Crystal  Space group  Method  Predicted band gap [eV]
Sr2AlPt3Sn4  P4/mmm  ML-r2SCAN  0.00
GdCuZn2  No. 63  ML-r2SCAN  0.00
Al3MgCu2  No. 123  ML-r2SCAN  0.00
Ga2Pd2Te5  P-62m  ML-rev-vdW-DF2  0.00
HfNb4Ir5  No. 123  ML-PBEsol  0.00
CaTi2O5  No. 63  ML-TASK  3.52
V5GeO8  No. 216  ML-r2SCAN+U  0.21
ReZrB4  Pmmn  ML-r2SCAN  0.00
SrTi3SiN2  No. 129  ML-r2SCAN  0.00
Ru(CO)2(CN)2  No. 166  ML-r2SCAN  3.38
LiGaSi2N4  No. 7  ML-r2SCAN+rVV10  4.70
PaMnSi2  Pnma  ML-r2SCAN  0.00